{"formula": "Au₂Ti₂InBi", "sg": "I4̄2d", "xc": "ML-hybrid DFT (HSE06)", "estimated band gap [eV]": 0.64}